Predictions of a model fitted to DFT for possibly hypothetical materials:

When AlNb6Sn5 (space group R-3m) is calculated with ML-r²SCAN, the visible light transmission (VLT) through a 10 nm film is 24 %.